Estimates for ideal, clean interfaces

estimated r2SCAN+rVV10 run on orthorhombic BiF3(101) covered by bcc V(110) (remark: this method failed a lab check: work of separation) finished: ideal work of separation = 3.3 J m⁻²
estimated r2SCAN+rVV10 run on cubic YPd3(110) covered by cubic Fe3O4(100) finished: ideal work of separation = 2.3 J m⁻²